# Machine-learning estimates for materials that may not exist (not simulated directly)

When ErBr3 (C2/m, No. 12) is calculated with ML-r2SCAN and r2SCAN+rVV10, the electronic dielectric constant is 3.3. We ran ML-r²SCAN on CoInTiS3 (P21/m, No. 11) and found that its electronic dielectric constant is 13. When Ba3P4Se (I4/mcm, No. 140) is calculated with ML-r²SCAN, the electronic dielectric permittivity εel (r2SCAN meta-GGA) is 7.6. When Hf3TiO8 (P-1) is calculated with ML-HSE06, the electronic dielectric constant is 4.7. We ran ML-r²SCAN on Ca2Mg3S4O (P21/c) and found that its electronic dielectric permittivity εel (r2SCAN meta-GGA) is 4.5. We ran ML-r²SCAN on Cs2Li2NiPdSe4 (P21, No. 4) and found that its electronic dielectric constant is 6.2. We ran ML-r2SCAN and r2SCAN+rVV10 on ordered Hg0.5Cd0.5S (P-4m2, No. 115) and found that its electronic dielectric constant is 7.4. When Ti7Fe8GeSb8O48 (P42nm, No. 102) is calculated with ML-r2SCAN+U and HSE06, the electronic dielectric constant is 4.9. When Rb3AmF8 (I4/mmm, No. 139) is calculated with ML-HSE06, the electronic dielectric constant is 2.3. When C6H8Ag5N3O11S2 (C2/m, No. 12) is calculated with ML-r²SCAN, the electronic dielectric permittivity εel (r2SCAN meta-GGA) is 3.4. When TaOBr2 (C2/m, No. 12) is calculated with ML-HSE06, the electronic dielectric constant is 5.1. When InBiSb2S6 (R3m, No. 160) is calculated with ML-r²SCAN, the electronic dielectric permittivity εel (r2SCAN meta-GGA) is 11. We ran ML-r²SCAN on Tl2MgIn2Se5 (Cm, No. 8) and found that its electronic dielectric constant is 7.6. When MgZnTiO4 (Imma) is calculated with ML-r²SCAN, the electronic dielectric permittivity εel (r2SCAN meta-GGA) is 4.5. We ran ML-r2SCAN and r2SCAN+rVV10 on ordered CdSe0.2S0.8 (R3m, No. 160) and found that its electronic dielectric constant is 5.7. We ran ML-r²SCAN on Na3AlP3O9N (C2, No. 5) and found that its electronic dielectric constant is 2.4. We ran ML-HSE06 on VTeO4 (I41md) and found that its electronic dielectric constant is 4.9. When In3As2P (Imm2) is calculated with ML-r2SCAN and r2SCAN+rVV10, the electronic dielectric constant is 12. When KSiF5 (Imm2, No. 44) is calculated with ML-r²SCAN, the electronic dielectric constant is 1.9. We ran ML-r²SCAN on Bi4GeS7 (P-3m1) and found that its electronic dielectric constant is 13. When Ta2Nb2Te3Se3O28 (I-4, No. 82) is calculated with ML-r²SCAN, the electronic dielectric permittivity εel (r2SCAN meta-GGA) is 4.3. When NiMgO2 (C2/m, No. 12) is calculated with ML-HSE06, on the structure from r2SCAN, the electronic contribution to the relative permittivity at the HSE06 level is 3.8. When C4H6BCrF5P2 (C2/c, No. 15) is calculated with ML-HSE06, the electronic dielectric constant is 2.6. When GeBPO5 (Pna21) is calculated with ML-HSE06, the electronic dielectric constant is 2.9.